* monoclinic Ca3Ga2P4 (No. 15), Ge dopant on a P site: ML-HSE (remark: further charges may be stable) transition level below conduction band (0/-1) 1.4 eV
* orthorhombic La3Ti2Ge9 (No. 71): ML-r²SCAN highest plasma frequency 3.1 eV